Rough figures, taken from calculations and perturbed at random

At the approximate HSE06 level, Ni atom at an interstitial site, q = 0 in polar orthorhombic HfO2 shows a migration barrier (along [0 0 1]) of 1.34 eV.
According to approximate HSE06, Zr at a site normally held by Al as a nearest neighbour of the Hf_Al substitutional defect in α-Al2O3 has a pair binding energy at total charge -1 of 2.3 eV.